# Values estimated by a neural network for real and hypothetical materials (not first-principles results)

| Formula | Space group | System | Theory | Remark | Result |
|---|---|---|---|---|---|
| Zn2GeSnP4 | I-4 | Ge on the Zn site (Ge_Zn), optimal growth conditions for forming the defect | ML-r2SCAN with HSE06 band edges | further charges may be stable | formation energy ΔEf with the Fermi level at the center of the bandgap 1.17 eV |
| TlAgTi2V2O10 | Pna21 | - | ML-r2SCAN+U | - | formation energy -2.42 eV atom⁻¹ |
| As4Te5Se (10-1) surface | Cm | - | ML-r2SCAN+rVV10 | - | γ_surf 0.27 J/m2 |
| Se57Sb17Ge16Sn10 glass | - | - | ML-r2SCAN+D3 | a learned potential made the glass | predicted bandgap without tail states 1.53 eV |
| non-crystalline Zr88Ti12 | - | - | ML-DFT (r2SCAN) | a learned potential made the glass | mass density (ρ) 6.35 g/cm^3 |
| Bi3Ir on top of amorphous silica | - | - | ML-DFT (r2SCAN) | a learned potential made the glass | rigid work of separation 0.04 J/m2 |
| GdNiIn | P-62m | - | ML-DFT (r2SCAN) | - | bulk modulus B 90 GPa |
| amorphous Nb68Mg32 oxide | - | - | ML-r2SCAN+rVV10 | a learned potential made the glass | mass density (ρ) 4.33 g/cm^3 |
| RaMn2(PO4)2 | P-3 | - | ML-r2SCAN+U | - | bulk modulus B 68 GPa |
| Ag3Al(CN)6 | P-31m | - | ML-DFT (r2SCAN) | - | mh 2.48 m_e |
| Se52Te34Si14 glass | - | - | ML-r2SCAN with HSE06's shift | a learned potential made the glass; this method failed a lab check | predicted optical band gap Eg from the Tauc plot 1.01 eV |
| RaAl3In3B6O19 | R-3 | - | ML-DFT (r2SCAN) | - | high-frequency dielectric constant ε∞ (r2SCAN) 3.22 |